- CaPtAl3 in Pm-3m: ML-DFT (r2SCAN) interband ε2 (1 eV) 22.9
- La2Yb2Ti5Zn17Si3 in P4/mmm: ML-DFT (r2SCAN) reflectance (450 nm) 51.8 %
- ErIn3O3 in Cmc21: ML-DFT (r2SCAN) density 7.39 g/cm³
- FeBe4Al in F-43m: ML-DFT (r2SCAN) resistivity times mean free path 20.9 ×10⁻¹⁶ Ω m²
- Zr2Nb6Mn11 in P-6m2: ML-DFT (r2SCAN) size of the spin polarisation at Fermi level 0.9 %
- Zn4SiGe3As8 in P1, at 300 K: ML-DFT (r2SCAN) median free path (heat carriers) 281 nm
- Ca2RhBi2 in C2/m: ML-r2SCAN+rVV10 states at Fermi level 0.476 per eV per atom
- Sc4TaRh5 in P4/mmm: ML-DFT (r2SCAN) Debye temperature 298 K
- Rh4Pd3In in P4/mmm: ML-DFT (r2SCAN) interband ε2 (2 eV) 21.5
- ordered LaMg0.5Zn1.5Au2 in P-4m2: ML-DFT (r2SCAN) transverse sound speed 1.24 km/s
- Fm-3m Ni(100)/P6/mmm TaB2(10-11) stack: ML-r2SCAN+rVV10 shortest distance across 2.00 Å
- Y6Cr6Si9Ag3Rh8 in P6/mmm: ML-DFT (r2SCAN) mean sound speed 3.52 km/s
- TiPN3 in C2/c, at 300 K: ML-DFT (r2SCAN) frequency below which heat is carried (90%) 303 cm-1
- BaRu2Si2 in I4/mmm: ML-DFT (r2SCAN) interband ε2 (1 eV) 19.0
- Y4MgTe7 in Cm: ML-r2SCAN+rVV10 estimated least direct gap 0.96 eV
- Nb3AlC2 in P63/mmc: ML-DFT (r2SCAN) reflectance (633 nm) 59.4 %